compound; space group; case; functional; energy to exchange two nearby atoms [eV]
Sn2ZnSrO6; Pmn2_1, No. 31; Zn/Sr site exchange, charge: 0; ML-r²SCAN; 2.2
BiNb3Ti4; P4/mmm, No. 123; Ti/Nb site exchange, charge: 0; ML-r²SCAN; -0.1
Mn8OHf7; Fm-3m, No. 225; Hf/O site exchange, charge: 0; ML-r²SCAN; 4.6
Ga2Mg3BAs3P3; C2/m, No. 12; Ga/B site exchange, charge: 0; ML-r2SCAN+rVV10; 1.1
MnMoO4; I41/a; Mn and Mo on each other's sites, charge: 0; ML-r²SCAN; 3.2
Ag3AsSe4; Pmn2_1, No. 31; Ag/As site exchange, charge: 0; ML-r²SCAN; 2.1
TiNiGeO5; P2_1/c, No. 14; Ge/Ti site exchange, charge: 0; ML-r²SCAN; 0.4
ZnNiAs; P-43m, No. 215; Ni/Zn site exchange, charge: 0; ML-r²SCAN; 1.0